formula, space group, method, plasma frequency ωp [eV]
Te3Pt4Au2Se12, "Pmm2, No. 25", ML-r2SCAN+rVV10, 1.3